Surrogate-model predictions for real and hypothetical materials (not first-principles results):

Q: What does ML-r²SCAN give for TlSrVO4 (thallium strontium vanadium oxide) (#19)?
A: The high-frequency dielectric constant ε_∞ is 4.2.

Task: estimate the ML-HSE result for FeSnF6 (iron tin fluoride) (#2).
Answer: high-frequency dielectric constant ε_∞ 2.2

Task: estimate the ML-r²SCAN result for cuprous aluminate (#33).
Answer: electronic part of the relative permittivity at the r²SCAN level 4.2

Q: What does ML-r2SCAN+U give for NbVO5 (niobium vanadium oxide) (#14)?
A: The high-frequency dielectric constant ε_∞ is 4.8.

Q: What does ML-HSE give for Ti2NiS2(PS4)2 (P-1)?
A: The high-frequency dielectric constant ε_∞ is 6.3.

Task: estimate the ML-r²SCAN result for Cs7ThBe7Cr7Se21S2 (C2/c).
Answer: electronic part of the relative permittivity at the r²SCAN level 6.2

Q: What does ML-r²SCAN give for CuIrS2 (copper iridium sulfide) (#12)?
A: The high-frequency dielectric constant ε_∞ is 13.

Task: estimate the ML-r²SCAN result for Li2La2Ge3O10 (I4/mmm).
Answer: high-frequency dielectric constant ε_∞ 3.8

Task: estimate the ML-HSE result for MgGaF5 (magnesium gallium fluoride) (#19).
Answer: high-frequency dielectric constant ε_∞ 2.0

Task: estimate the ML-HSE result for Mg3B10C10 (#1).
Answer: high-frequency dielectric constant ε_∞ 7.7

Task: estimate the ML-r2SCAN and r2SCAN+rVV10 result for Al2SbAs (#122).
Answer: high-frequency dielectric constant ε_∞ 9

Task: estimate the ML-HSE result for NaSn2Ge2P3S12 (#1).
Answer: high-frequency dielectric constant ε_∞ 5.9

Task: estimate the ML-r²SCAN result for CsSn2CN3H6Br6 (R3).
Answer: electronic part of the relative permittivity at the r²SCAN level 3.8

Task: estimate the ML-r2SCANh result for YAg3PdO4 (yttrium silver palladium oxide) (#1).
Answer: high-frequency dielectric constant ε_∞ 6.4

Q: What does ML-r²SCAN give for Cs3Ba2USe6 (cesium barium uranium selenide) (#12)?
A: The high-frequency dielectric constant ε_∞ is 4.7.

Q: What does ML-r²SCAN give for Nb3NO6 (C2)?
A: The electronic part of the relative permittivity at the r²SCAN level is 6.2.

Q: What does ML-HSE give for HgSnS3 (mercury tin sulfide) (#2)?
A: The high-frequency dielectric constant ε_∞ is 6.3.

Q: What does ML-HSE give for Pt3P2Se6S2 (#33)?
A: The high-frequency dielectric constant ε_∞ is 7.2.

Task: estimate the ML-r²SCAN result for MgZnSe2 (magnesium zinc selenide) (#115).
Answer: electronic part of the relative permittivity at the r²SCAN level 5.2

Q: What does ML-r2SCAN and r2SCAN+rVV10 give for OTe (#5)?
A: The high-frequency dielectric constant ε_∞ is 8.0.

Task: estimate the ML-r²SCAN result for Al3GeAsPt (#4).
Answer: high-frequency dielectric constant ε_∞ 14

Q: What does ML-HSE give for CrAs3O9 (C2/c)?
A: The high-frequency dielectric constant ε_∞ is 3.0.

Q: What does ML-HSE give for Ba2Ag2US5 (C2/m)?
A: The high-frequency dielectric constant ε_∞ is 5.7.

Q: What does ML-r²SCAN give for Sn2GaTaO6 (tin gallium tantalum oxide) (#148)?
A: The electronic part of the relative permittivity at the r²SCAN level is 5.6.

Q: What does ML-HSE06, on the structure from r2SCAN give for Ba9Sr3Mg4O16 (barium strontium magnesium oxide) (#2)?
A: The high-frequency dielectric constant ε_∞ is 3.5.

Q: What does ML-r2SCANh give for BeHgSe2 (beryllium mercury selenide) (#160)?
A: The high-frequency dielectric constant ε_∞ is 7.6.

Task: estimate the ML-HSE result for BaY2ZrTe6 (P-31m).
Answer: high-frequency dielectric constant ε_∞ 7.3

Q: What does ML-HSE give for ScAlGa2O6 (scandium aluminum gallium oxide) (#4)?
A: The high-frequency dielectric constant ε_∞ is 3.6.

Task: estimate the ML-r2SCAN and r2SCAN+rVV10 result for Rb4Ga3BiCl16 (Ima2).
Answer: high-frequency dielectric constant ε_∞ 2.8

Task: estimate the ML-HSE result for Y2AlF9 (yttrium aluminum fluoride) (#164).
Answer: high-frequency dielectric constant ε_∞ 1.9

Task: estimate the ML-r2SCAN+U+rVV10 and HSE06 result for FeH16Pt5C5O10 (#11).
Answer: high-frequency dielectric constant ε_∞ 3.8

Task: estimate the ML-r²SCAN result for SrMg2Cl6 (strontium magnesium chloride) (#156).
Answer: electronic part of the relative permittivity at the r²SCAN level 2.7